formula & symmetry & system & theory & remark & result \\
\hline
ZnHf4Se8 & R-3m & - & ML-HSE & - & predicted bandgap 0.00 eV \\
triclinic ordered LiMg0.5Zn0.5NbO4 & P-1 & - & ML-r2SCAN0 & - & ion-clamped dielectric constant 3.49 \\
orthorhombic ordered BeSn0.5Ge0.5P2 & P2221 & - & ML-r²SCAN & - & direction-averaged phonon thermal conductivity of the isotopically pure crystal at 300 K from the Boltzmann transport equation with r2SCAN 39 W/mK \\
Si3P4 & I-42m & O on P's site & ML-DD-RSH-CAM & further charges may be stable & trap level Et − Ev (+/0) 0.58 eV \\
cubic Hf4BeS8 & F-43m & - & ML-r2SCAN+rVV10 & - & predicted bandgap 0.00 eV \\
orthorhombic InZn2LaSi & Imm2 & - & ML-r²SCAN & - & plasma frequency 3.36 eV \\
a-Si–Sr–O (23.7 at.% Si, 14.5 at.% Sr and 61.8 at.% O) & - & - & ML-r2SCAN+rVV10 & a learned potential made the glass & Young's modulus E 62 GPa \\
monolayer WSi2N4 on Ca2N & - & - & ML-r2SCAN+rVV10 & - & work of adhesion W_adh for rigid separation 0.77 J/m^2 \\
orthorhombic Hg2Nb3TbB6 & Aem2 & - & ML-r2SCAN, quasi-harmonic to first order & - & average linear CTE at 300 K (r2SCAN) 7.8 ×10⁻⁶ K⁻¹ \\
cubic Co12LaTa3 & Im-3m & - & ML-r²SCAN & - & K0 187 GPa \\
Sn0.7Si0.3O2 on an InP substrate & - & - & ML-r2SCAN with hybrid band edges & a learned potential made the glass; this method failed a lab check & conduction band offset (barrier for electrons) 0.18 eV \\
YScGa2Se6 & Pmmm & at 300 K & ML-r²SCAN & - & isotopically pure lattice thermal conductivity 2.74 W/mK \\
tetragonal FeZrP & P4/nmm & phosphorus–zirconium anti-site defect pair, charge: 0 & ML-r2SCAN+rVV10 & - & formation energy of a pair of neighbouring anti-site defects 5.17 eV \\
P63/mmc Hf2S(0001) on I-42d CaGeN2(101) & - & - & ML-r2SCAN+rVV10 with HSE06 band edges & this method failed a lab check & n-type Schottky barrier height 1.39 eV \\
monoclinic CrBa2O5 & C2/m & potassium replacing barium & an ML model of the study of a defect (r2SCAN, against HSE06's band edges) & further charges may be stable & defect formation energy at mid-gap under the most favorable growth conditions 0.63 eV \\
amorphous Ge41Co40Sc19 oxide & - & - & ML-r2SCAN with HSE06's shift & a learned potential made the glass; this method failed a lab check & predicted optical gap E_opt from Tauc extrapolation 4.34 eV \\
trigonal Sn6PtBa2 & P-3m1 & - & ML-r²SCAN & - & shear elastic modulus 21.2 GPa \\
orthorhombic UTlRbO4 & Cmcm & - & ML-r2SCAN+U & - & E_form -2.50 eV per atom \\
Gd3ONS2 & C2/m & N and O on each other's sites, charge: 0 & ML-r²SCAN & - & formation energy of a pair of neighbouring anti-site defects 0.28 eV \\
rhombohedral BNiCu3 & R3m & - & ML-r²SCAN & - & shear elastic modulus 60 GPa \\
orthorhombic ZnY2S4 & Pnma & magnesium replacing yttrium & ML-DD-RSH-CAM & further charges may be stable & acceptor ionization energy (0/-) 0.67 eV \\
monoclinic CoMn5La2H3O14 & Pm & - & ML-HSE & without LO-TO splitting & top zone-centre optical mode 2862 cm^-1 \\
Y2LuCo3O9 & P63/mmc & - & ML-r2SCAN+U & without LO-TO splitting & top zone-centre optical mode 745 cm^-1 \\
SiP & Cmc21 & N on P's site & ML-HSE & further charges may be stable & acceptor ionization energy (0/-) 1.75 eV \\